Machine-learning estimates, not calculations

crystal	theory	remark	W_sep [J/m2]
cubic AgBr(110) covered by tetragonal TiAlN2(001) [rock salt (100)]	estimated r²SCAN+rVV10	this method failed a lab check: work of separation	1.11
hexagonal Mg(0001) covered by tetragonal YB4(100)	estimated r²SCAN+rVV10	-	1.78
cubic ScAl3(100) covered by tetragonal Mo2B(001)	estimated r²SCAN+rVV10	-	4.65
cubic Cs2SnCl6(100) covered by W(110) [Pm-3n]	estimated r²SCAN+rVV10	this method failed a lab check: work of separation	0.54
orthorhombic W2C(010) covered by rhombohedral PdCoO2(01-12)	estimated r²SCAN+rVV10	-	3.38
I4/mcm CoSn2(100) on Fd-3m LuIr2(111)	estimated r²SCAN+rVV10	-	2.98
hexagonal Lu(0001) covered by tetragonal NbP(001)	estimated r²SCAN+rVV10	-	3.9
Cmcm ScGe(001) on F-43m SiC(110)	estimated r²SCAN+rVV10	this method failed a lab check: work of separation	2.37
P63/mmc TiSe(10-10) on P42/mnm RuO2(100)	estimated r²SCAN+rVV10	-	3
R32 Ni3Se2(10-11) on R-3m KHoS2(10-14)	estimated r²SCAN+rVV10	this method failed a lab check: work of separation	0.96
Al(111) on W-ended W2B(001) (CuAl2 structure)	estimated r²SCAN+rVV10	this method has passed no lab check, and failed one on pairs that react	4.41
tetragonal Nb3B2(110) covered by hexagonal AlTi4N3(0001)	estimated r²SCAN+rVV10	-	5.32